Properties predicted by machine learning for materials that may not exist (not first-principles results):

BeTe(110) grown on hexagonal CuI(10$\bar{1}$0) by ML-r2SCAN+rVV10 with HSE06 band edges → ΔE$_{v}$ (BeTe relative to CuI) -0.10 eV
LiBr(110) grown on Ba$_{2}$ZrO$_{4}$(001) by ML-r2SCAN+rVV10 with HSE06 band edges → ΔE$_{v}$ (LiBr relative to Ba$_{2}$ZrO$_{4}$) -0.38 eV
BaMg$_{2}$P$_{2}$(0001) grown on rhombohedral InSe(0001) by ML-r2SCAN+rVV10 with HSE06 band edges → ΔE$_{v}$ (BaMg$_{2}$P$_{2}$ relative to InSe) 1.13 eV
InNbO$_{4}$(010) grown on GaP(110) by ML-r2SCAN+rVV10 with HSE06 band edges → ΔE$_{v}$ (InNbO$_{4}$ relative to GaP) -2.79 eV
InTaO$_{4}$(110) grown on Lu$_{2}$O$_{3}$(110) by ML-r2SCAN+rVV10 with HSE06 band edges → ΔE$_{v}$ (InTaO$_{4}$ relative to Lu$_{2}$O$_{3}$) -0.48 eV
HfSe$_{3}$(001) grown on BP(110) by ML-r2SCAN+rVV10 with HSE06 band edges → ΔE$_{v}$ (HfSe$_{3}$ relative to BP) 0.09 eV
KMgH$_{3}$(110) grown on La$_{2}$Hf$_{2}$O$_{7}$(110) by ML-r2SCAN+rVV10 with HSE06 band edges → ΔE$_{v}$ (KMgH$_{3}$ relative to La$_{2}$Hf$_{2}$O$_{7}$) 1.21 eV
PbTi$_{3}$O$_{7}$(001) grown on cubic CdS(111)B, fit 3 by ML-r2SCAN+rVV10 with HSE06 band edges → ΔE$_{v}$ (PbTi$_{3}$O$_{7}$ relative to CdS) -0.61 eV
Fm-3m K2O(111) on Pnma CsPbBr3(010) by ML-r2SCAN+rVV10 with HSE06 band edges → ΔE$_{v}$ (K$_{2}$O relative to CsPbBr$_{3}$) 0.72 eV
hexagonal CdS(0001)A grown on AlSb(110) by ML-r2SCAN+rVV10 with HSE06 band edges → ΔE$_{v}$ (CdS relative to AlSb) -1.43 eV
RuSi(100) grown on CdAs$_{2}$O$_{6}$(10$\bar{1}$0) by ML-r2SCAN+rVV10 with HSE06 band edges → ΔE$_{v}$ (RuSi relative to CdAs$_{2}$O$_{6}$) 3.70 eV
P-4m2 InGaAs2(100) [zincblende (110)] on P21/c Ca3WO6(10-1) by ML-r2SCAN+rVV10 with HSE06 band edges → ΔE$_{v}$ (InGaAs$_{2}$ relative to Ca$_{3}$WO$_{6}$) 3.35 eV
MgO(100) grown on Cu$_{3}$NbS$_{4}$(110), fit 2 by ML-r2SCAN+rVV10 with HSE06 band edges → ΔE$_{v}$ (MgO relative to Cu$_{3}$NbS$_{4}$) -1.53 eV
hexagonal CdSe(10$\bar{1}$0) grown on Mg$_{4}$Ta$_{2}$O$_{9}$(0001) by ML-r2SCAN+rVV10 with HSE06 band edges → ΔE$_{v}$ (CdSe relative to Mg$_{4}$Ta$_{2}$O$_{9}$) 1.68 eV
KLaTe$_{2}$(10$\bar{1}$4) grown on HfSiO$_{4}$(101) by ML-r2SCAN+rVV10 with HSE06 band edges → ΔE$_{v}$ (KLaTe$_{2}$ relative to HfSiO$_{4}$) 3.23 eV
Zr$_{2}$N$_{2}$S(0001) grown on ZnTe(110) by ML-r2SCAN+rVV10 with HSE06 band edges → ΔE$_{v}$ (Zr$_{2}$N$_{2}$S relative to ZnTe) -0.84 eV
TiS$_{3}$(001) grown on GeF$_{2}$(011) by ML-r2SCAN+rVV10 with HSE06 band edges → ΔE$_{v}$ (TiS$_{3}$ relative to GeF$_{2}$) 1.20 eV
R-3 ZnTiO3(0001) on P43212 ZnP2(001) by ML-r2SCAN+rVV10 with HSE06 band edges → ΔE$_{v}$ (ZnTiO$_{3}$ relative to ZnP$_{2}$) -2.33 eV
Ge(110) grown on Cu$_{2}$CdGeS$_{4}$(010) by ML-r2SCAN+rVV10 with HSE06 band edges → ΔE$_{v}$ (Ge relative to Cu$_{2}$CdGeS$_{4}$) 1.16 eV
ZnF$_{2}$(110) grown on MnPS$_{3}$(001), fit 2 by ML-r2SCAN+rVV10 with HSE06 band edges → ΔE$_{v}$ (ZnF$_{2}$ relative to MnPS$_{3}$) -3.74 eV
CuGaS$_{2}$(101) grown on BAs(110) by ML-r2SCAN+rVV10 with HSE06 band edges → ΔE$_{v}$ (CuGaS$_{2}$ relative to BAs) -0.69 eV
R-3c FeBO3(0001) on Ibam SiSe2(110) by ML-r2SCAN+rVV10 with HSE06 band edges → ΔE$_{v}$ (FeBO$_{3}$ relative to SiSe$_{2}$) -2.14 eV
LaInO$_{3}$(001) grown on SrTiO$_{3}$(100) by ML-r2SCAN+rVV10 with HSE06 band edges → ΔE$_{v}$ (LaInO$_{3}$ relative to SrTiO$_{3}$) 0.00 eV
Fm-3m Na2Se(111) on R-3c AlF3(0001) by ML-r2SCAN+rVV10 with HSE06 band edges → ΔE$_{v}$ (Na$_{2}$Se relative to AlF$_{3}$) 7.04 eV
Cu$_{3}$NbSe$_{4}$(110) grown on CaTiO$_{3}$(100), fit 2 by ML-r2SCAN+rVV10 with HSE06 band edges → ΔE$_{v}$ (Cu$_{3}$NbSe$_{4}$ relative to CaTiO$_{3}$) 2.55 eV
B$_{6}$P(10$\bar{1}$1) grown on AlP(110) by ML-r2SCAN+rVV10 with HSE06 band edges → ΔE$_{v}$ (B$_{6}$P relative to AlP) 0.08 eV
R-3c LaAlO3(10-14) on Cmc21 Bi2SiO5(100), fit 4 by ML-r2SCAN+rVV10 with HSE06 band edges → ΔE$_{v}$ (LaAlO$_{3}$ relative to Bi$_{2}$SiO$_{5}$) -0.06 eV
AgGaTe$_{2}$(101) grown on Y$_{2}$Ge$_{2}$O$_{7}$(001), fit 2 by ML-r2SCAN+rVV10 with HSE06 band edges → ΔE$_{v}$ (AgGaTe$_{2}$ relative to Y$_{2}$Ge$_{2}$O$_{7}$) 3.44 eV
ScN(100) grown on RuSi(110) by ML-r2SCAN+rVV10 with HSE06 band edges → ΔE$_{v}$ (ScN relative to RuSi) -0.65 eV
HgCdO$_{2}$(100) grown on cubic ZrO$_{2}$(111), fit 2 by ML-r2SCAN+rVV10 with HSE06 band edges → ΔE$_{v}$ (HgCdO$_{2}$ relative to ZrO$_{2}$) 0.75 eV
cubic GaN(100) grown on BaWO$_{4}$(101), fit 2 by ML-r2SCAN+rVV10 with HSE06 band edges → ΔE$_{v}$ (GaN relative to BaWO$_{4}$) 3.16 eV
R-3m RbDyO2(10-14) on P-3m1 La2O3(0001) by ML-r2SCAN+rVV10 with HSE06 band edges (remark: 4f levels left out) → ΔE$_{v}$ (RbDyO$_{2}$ relative to La$_{2}$O$_{3}$) 0.17 eV